Estimates from a network trained on simulations.

ML-r2SCAN+rVV10 run on SnF4 (001) grown on MoB (001) (remark: this method failed a lab check) finished: separation work = 0.73 J/m²
ML-r2SCAN+rVV10 run on Fm-3m ScN(100) on P-6m2 WC(10-10) (remark: this method failed a lab check) finished: separation work = 1.54 J/m²
ML-r2SCAN+rVV10 run on R-3m PdCoO2(0001) on Fm-3m Ni(111) (remark: this method failed a lab check) finished: separation work = 4.90 J/m²
ML-r2SCAN+rVV10 run on Im-3m Cr(100) on P63/mmc CuAlO2(10-10), fit 2 (remark: this method failed a lab check) finished: separation work = 1.61 J/m²